triclinic Ba3 O7 Te2 in P1̄ by ML-r²SCAN => static relative permittivity 14